Ba2ScSbO6 (space group Fm-3m), at 300 K / ML-r2SCAN / lattice thermal conductivity κ_pure of isotopically pure material: 9.2 W/(m K)
orthorhombic W23OsN48 (space group C222), T = 300 K / ML-r2SCAN / lattice thermal conductivity κ_pure of isotopically pure material: 6.4 W/(m K)
Li3VCuGe3SbSe9 (space group Pnma), temperature: 300 / ML-r2SCAN / Tr(κ_L)/3 of the isotopically pure material at 300 K (BTE, r2SCAN functional): 0.99 W/(m K)
Cs3Sc3SnS8 (space group R-3m), at 300 K / ML-r2SCAN / lattice thermal conductivity κ_pure of isotopically pure material: 1.98 W/(m K)